A fitted model's guesses for materials that may not exist (not simulated directly)

Calculations on amorphous silicon tantalum oxynitride (Si0.88Ta0.12O1.576N0.323) with an ML model of a learned potential yield a density of 3.04 g/cc.